Values estimated by a neural network for possibly hypothetical materials:

Y4AuBiSe2 (yttrium gold bismuth selenide) [P2/m] was studied in ML-r²SCAN+rVV10, where its spectral reflectance R(λ) at 450 nm equals 32.8 %. WNi9N2 (tungsten nickel nitride) [P4/mmm] was studied in ML-r2SCAN, where its spectral reflectance R(λ) at 450 nm equals 54.7 %. Within ML-r2SCAN, Y3CuO [Cmcm] is found to have a spectral reflectance R(λ) at 450 nm of 37.8 %. intermetallic ScIrZnGa [F-43m] was studied in ML-r2SCAN, where its spectral reflectance R(λ) at 450 nm equals 43.7 %. Rh2CdAl [P21] was studied in ML-r2SCAN, where its spectral reflectance R(λ) at 450 nm equals 49.5 %. Within ML-r2SCAN, CaY2Zn3 [P4/mmm] is found to have a spectral reflectance R(λ) at 450 nm of 49.6 %. intermetallic Au2Pt [P-3m1] was studied in ML-r2SCAN, where its spectral reflectance R(λ) at 450 nm equals 57.3 %. Within ML-r2SCAN, intermetallic BaPt3Zn4 [R-3m] is found to have a spectral reflectance R(λ) at 450 nm of 51.3 %. Within ML-r2SCAN, intermetallic MnIrCu2 [P4/mmm] is found to have a spectral reflectance R(λ) at 450 nm of 62.1 %. Ti5CP2 [Pbam] was studied in ML-r2SCAN, where its spectral reflectance R(λ) at 450 nm equals 46.4 %. intermetallic TbDy2Pd5 [Cmcm] was studied in ML-r2SCAN, where its spectral reflectance R(λ) at 450 nm equals 47.3 %. intermetallic Hf2ZnIn [P4/mmm] was studied in ML-r2SCAN, where its spectral reflectance R(λ) at 450 nm equals 45.6 %. Within ML-r2SCAN, Zr9Pd2P4 [P4/mbm] is found to have a spectral reflectance R(λ) at 450 nm of 46.2 %. Within ML-r²SCAN+rVV10, Sr2SeGa [R3m] is found to have a spectral reflectance R(λ) at 450 nm of 24.5 %. TbSe2 (terbium selenide) [P4/nmm] was studied in ML-r2SCAN, where its spectral reflectance R(λ) at 450 nm equals 18.4 %. Sr2Cu3RhSb4 (strontium copper rhodium antimonide) [P3m1] was studied in ML-r²SCAN+rVV10, where its spectral reflectance R(λ) at 450 nm equals 39.4 %. CaYSc11Hg4Pt2 [P1] was studied in ML-r2SCAN, where its spectral reflectance R(λ) at 450 nm equals 44.1 %. B6RuSe [Pm-3] was studied in ML-r2SCAN, where its spectral reflectance R(λ) at 450 nm equals 42.3 %. Sr2YAu4Ga3 [P-4m2] was studied in ML-r2SCAN, where its spectral reflectance R(λ) at 450 nm equals 56.7 %. Within ML-r2SCAN, Cu2SiNiPt9 [P1] is found to have a spectral reflectance R(λ) at 450 nm of 61.4 %. In3CoIr3Pd [P4/mmm] was studied in ML-r2SCAN, where its spectral reflectance R(λ) at 450 nm equals 48.2 %. Y9Sc10Ga6Ag3Au6 [Fdd2] was studied in ML-r2SCAN, where its spectral reflectance R(λ) at 450 nm equals 46.4 %. Within ML-r2SCAN, Nb4InGaB2 (niobium indium gallium boride) [P-6m2] is found to have a spectral reflectance R(λ) at 450 nm of 48.5 %. Within ML-r2SCAN, EuThSe3 (europium thorium selenide) [Pnma] is found to have a spectral reflectance R(λ) at 450 nm of 28.7 %. GaCuIn [Pnma] was studied in ML-r2SCAN, where its spectral reflectance R(λ) at 450 nm equals 77.7 %. Within ML-r2SCAN, intermetallic YAg2In [P63/mmc] is found to have a spectral reflectance R(λ) at 450 nm of 49.4 %. Within ML-r2SCAN, intermetallic Ba4V5 [P63/mmc] is found to have a spectral reflectance R(λ) at 450 nm of 51.5 %. Rh5SF2 [Cm] was studied in ML-r2SCAN, where its spectral reflectance R(λ) at 450 nm equals 54.0 %. Within ML-r2SCAN, intermetallic NiCo3Al4 [P4/mmm] is found to have a spectral reflectance R(λ) at 450 nm of 39.5 %. Within ML-r2SCAN, Ca8MgAlSb2Pd5 [P2221] is found to have a spectral reflectance R(λ) at 450 nm of 42.2 %. Within ML-r2SCAN, Sc3P2Se [Imm2] is found to have a spectral reflectance R(λ) at 450 nm of 35.4 %. MgNbN2 [R-3m] was studied in ML-r2SCAN, where its spectral reflectance R(λ) at 450 nm equals 28.9 %.